Values estimated by a neural network for possibly hypothetical materials (not first-principles results)

ML-DFT-r2SCAN run on crystalline NbPt–a-Al2O3 interface, interfacial oxygen 7 nm⁻² (remark: a learned potential made the glass) finished: unrelaxed work of separation = 2.51 J/m²
ML-DFT-HSE06 run on Hf3FeCo3Te8Mo in P-3m1 finished: estimated band gap = 0.00 eV
ML-DFT-r2SCAN run on AuRh–a-ZrO2 interface (remark: a learned potential made the glass; this method failed a lab check) finished: effective work function = 4.88 eV
ML-r2SCAN+rVV10 run on rhombohedral BiFeO3 (11-20)/hexagonal CuScO2 (11-20) junction (remark: this method failed a lab check) finished: work of separation = 1.73 J/m²
ML-DFT-r2SCAN run on Mo3Si–a-SiO2 interface (remark: a learned potential made the glass) finished: unrelaxed work of separation = 1.07 J/m²
ML-DFT-r2SCAN run on CdZnBe6O8 in I-4m2, (100) surface finished: surface energy = 1.13 J/m2
ML-DFT-r2SCAN run on YCuSe2 in P2/m, (100) surface finished: ionization energy = 5.35 eV
ML-DFT-r2SCAN run on Ta4Ga2N(1 1 1) surface in Pbam finished: work function = 4.01 eV